{"compound": "SrCa2LaMg", "space_group": "#123", "method": "ML-r²SCAN", "plasma frequency ωp [eV]": 2.27}
{"compound": "Ba10Sr2Tl2Rh", "space_group": "#15", "method": "ML-r²SCAN+rVV10, from the Fermi surface", "average Drude plasma frequency [eV]": 1.22}
{"compound": "ZrNiCoPd", "space_group": "#47", "method": "ML-r²SCAN", "plasma frequency ωp [eV]": 3.35}
{"compound": "Ca2Ni3Sb", "space_group": "#8", "method": "ML-r²SCAN", "plasma frequency ωp [eV]": 2.84}
{"compound": "AgSb3Te2", "space_group": "#164", "method": "ML-r²SCAN+rVV10", "plasma frequency ωp [eV]": 4.60}
{"compound": "LaMg2", "space_group": "P63/mmc", "method": "ML-r²SCAN", "plasma frequency ωp [eV]": 2.57}
{"compound": "Y8GaP3Te4", "space_group": "R-3m", "method": "ML-r²SCAN+rVV10", "plasma frequency ωp [eV]": 3.03}
{"compound": "LaRhPtZn2", "space_group": "#44", "method": "ML-r²SCAN", "plasma frequency ωp [eV]": 4.04}
{"compound": "HfTa2Ru3", "space_group": "#123", "method": "ML-r²SCAN", "plasma frequency ωp [eV]": 4.51}
{"compound": "Y2Ga3Ge", "space_group": "#187", "method": "ML-r²SCAN", "plasma frequency ωp [eV]": 4.14}
{"compound": "LiIn2Al", "space_group": "#99", "method": "ML-r²SCAN", "plasma frequency ωp [eV]": 7.82}
{"compound": "CrW2", "space_group": "#139", "method": "ML-r²SCAN", "plasma frequency ωp [eV]": 6.15}